## orthorhombic BaHf<sub>63</sub> in No. 42
ML-DFT (PBEsol) results
compression modulus: 108 GPa

## monoclinic ordered Sc<sub>2</sub>FeTe<sub>0.5</sub>S<sub>0.5</sub> in No. 8
ML-DFT (PBEsol) results
compression modulus: 89 GPa

## orthorhombic Ca<sub>15</sub>Hf<sub>16</sub>WN<sub>32</sub> in No. 25
ML-DFT (r2SCAN) results
compression modulus: 185 GPa

## orthorhombic ordered Ba<sub>0.375</sub>Sr<sub>0.375</sub>Ca<sub>0.25</sub>O in No. 36
ML-r2SCAN+U results
compression modulus: 77 GPa